Machine-learning estimates, not calculations

{"compound": "Fd-3m Bi2Ir2O7(100) on Fd-3m ZrMo2(100)", "method": "ML-predicted r2SCAN+rVV10", "work of separation [J/m²]": 5.33}
{"compound": "tetragonal Cu2S(101) grown on tetragonal SnO(001)", "method": "ML-predicted r2SCAN+rVV10", "work of separation [J/m²]": 0.58}
{"compound": "hexagonal Cd(10-11) grown on trigonal Sb2Te(0001)", "method": "ML-predicted r2SCAN+rVV10", "work of separation [J/m²]": 0.62}
{"compound": "monoclinic TaAs2(20-1) grown on B2 VTc(111)", "method": "ML-predicted r2SCAN+rVV10", "work of separation [J/m²]": 3.46}
{"compound": "cubic LuS(100) grown on C15 YNi2(100)", "method": "ML-predicted r2SCAN+rVV10", "work of separation [J/m²]": 1.94}
{"compound": "F-43m GaP(110) on C2/m MgV2O6(001)", "method": "ML-predicted r2SCAN+rVV10", "work of separation [J/m²]": 0.58}
{"compound": "Ta(110)/graphite-structured C(0001) stack", "method": "ML-predicted r2SCAN+rVV10", "remark": "this method failed its lab check", "work of separation [J/m²]": 1.18}
{"compound": "Fd-3m ZrMo2(100) on R-3m RbLaO2(10-14)", "method": "ML-predicted r2SCAN+rVV10", "remark": "this method failed a lab check: work of separation", "work of separation [J/m²]": 1.46}